BaCu₄Si₉NiPt₇ (space group P3m1), neutral Pt vacancy, Pt-rich regime by ML-r²SCAN => formation energy 1.66 eV
TlPbBi (space group Imm2), neutral Tl vacancy, Tl-rich regime by ML-r²SCAN => formation energy 0.59 eV
Nb₄Co₅Sb₅ (space group I4̄), neutral Nb vacancy, Nb-rich regime by ML-r²SCAN => formation energy 3.27 eV
Pr₃Ir₆As₅ (space group Pmmn), neutral Pr vacancy, Pr-rich regime by ML-r²SCAN => formation energy 4.17 eV
Ca₂MgRu₃B₄ (space group P4̄m2), neutral Mg vacancy, Mg-rich regime by ML-r²SCAN => formation energy 1.58 eV
La₆Be₂₃Sb (space group Fm3̄m), neutral Be vacancy, Be-rich regime by ML-r²SCAN => formation energy 0.88 eV
Ba3Si (space group Pm-3n), neutral Ba vacancy, Ba-rich by ML-r²SCAN => formation energy 0.71 eV
Hf₂Re (space group I4/mcm), neutral Hf vacancy, Hf-rich regime by ML-r²SCAN => formation energy 3.76 eV
CaLaPdCu (space group Amm2), neutral Pd vacancy, Pd-rich by ML-r²SCAN => formation energy 1.93 eV
Ce4ThO10 (space group I4/m), neutral O vacancy, O-rich by ML-r²SCAN => formation energy 3.96 eV
TbPbGe (space group Cmcm), neutral Ge vacancy, Ge-rich regime by ML-r²SCAN => formation energy 1.47 eV
Y₆Zn₃Co₆NiPd₂ (space group P4/mmm), neutral Co vacancy, Co-rich regime by ML-r²SCAN => formation energy 0.66 eV
CH6MnN10 (space group P21/c), neutral N vacancy, N-rich by ML-r²SCAN => formation energy 0.11 eV
KTe₂ (space group I4/mmm), neutral Te vacancy, Te-rich regime by ML-r²SCAN => formation energy 0.46 eV
NiScAlS₄ (space group P2/c), neutral S vacancy, S-rich regime by ML-r²SCAN+rVV10 => formation energy 3.10 eV
MgIr₂Pt (space group P4₂/m), neutral Ir vacancy, Ir-rich regime by ML-r²SCAN => formation energy 1.47 eV